Rough figures, taken from calculations and perturbed at random

| crystal | symmetry | system | functional | remark | result |
|---|---|---|---|---|---|
| zinc-blende BAs | - | diffusion of the Se_As-V_As complex, neutral charge state | approximate DFT-r2SCAN | In r2SCAN the search met a form with two or more host atoms on other elements' sites, 4.9 eV under the path's top; The r2SCAN search in 64 sites also met a path whose top is at only about 6.1 eV; The program warned of unstable_filling at the lowest form or on the highest hop, so an electronic state may not be the lowest; At the highest saddle the closed shell isn't the lowest electronic state | three-dimensional migration energy 6.6 eV |
| fcc Au | - | F diffusing interstitially | approximate DFT-r2SCAN | - | three-dimensional migration energy 0.15 eV |
| wurtzite GaN | - | Au diffusing interstitially, 1+ charge state | approximate DFT-r2SCAN | - | migration barrier in the (0 0 1) plane 0.65 eV |
| zinc-blende CdTe | - | He diffusing interstitially, neutral charge state | approximate DFT-r2SCAN | - | three-dimensional migration energy 0.09 eV |
| bcc Nb | - | diffusion of the Ge_Nb-V_Nb complex | approximate DFT-r2SCAN | - | three-dimensional migration energy 0.73 eV |
| anatase TiO₂ | - | diffusion of the Sr_Ti-V_Ti complex, 6- charge state | approximate DFT-r2SCAN | The guest and the vacancy have formal charges of one sign, so they may repel, and be kept together only by the definition | Em along [1 0 0] 2.2 eV |
| C54 TiSi₂ | - | diffusion of the Zn_Ti-V_Ti complex | approximate DFT-r2SCAN | - | Em along [1 0 -1] 4.11 eV |
| wurtzite AlN | - | diffusion of the B_Al-V_Al complex, 3- charge state | approximate DFT-r2SCAN | - | migration barrier in the (0 0 1) plane 2.14 eV |
| zinc-blende BN | - | Sb diffusing interstitially, 3+ charge state | approximate DFT-r2SCAN | r2SCAN's barrier changed by -0.38 eV from the smaller supercell to the larger, so it may not be converged in the cell's size | three-dimensional migration energy 5.97 eV |
| C | Fd-3m | O migration by the vacancy mechanism, diamond-cubic, on C's site, paired with a vacancy of C, charge -1, unpaired electrons: 3 | approximate DFT-r2SCAN | The lowest form's or the saddle's largest moves, in the smaller cell and then in HSE06, add up to over 0.8 Å, so HSE06's value is less sure; If the spin changes on the way, to 1 unpaired electrons, the barrier in r2SCAN could be as low as 4.81 eV; If the spin changes on the way, to 1 unpaired electrons, the barrier in HSE06 could be as low as 5.16 eV | three-dimensional migration energy 4.85 eV |
| BeO | P63mc | Ge migration by the interstitial mechanism, wurtzite, charge 0 | approximate DFT-r2SCAN | - | migration barrier in the (0 0 1) plane 0.87 eV |
| zircon-type HfSiO₄ | - | In diffusing interstitially, 3+ charge state | approximate DFT-HSE06 | - | Em along [0 0 1] 0.72 eV |
| GeO2 | P42/mnm | Mn migration by the interstitial mechanism, rutile, charge +1, unpaired electrons: 4 | approximate DFT-r2SCAN | At the lowest form or the saddle a carrier is only weakly bound, and spreads over much of the supercell | Em along [0 0 1] 0.66 eV |
| 4H-SiC | - | diffusion of the As_Si-V_Si complex, 2- charge state, unpaired electrons: 1 | approximate DFT-r2SCAN | - | migration barrier in the (0 0 1) plane 3.03 eV |
| monoclinic ZrO₂ | - | Pt diffusing interstitially, neutral charge state | approximate DFT-HSE06 | The lowest form's or the saddle's largest moves, in the smaller cell and then in HSE06, add up to over 0.8 Å, so HSE06's value is less sure | migration barrier in the (1 0 0) plane 2.2 eV |
| Sc2O3 | Ia-3 | Br migration by the interstitial mechanism, bixbyite, charge +1 | approximate DFT-HSE06 | - | three-dimensional migration energy 1.64 eV |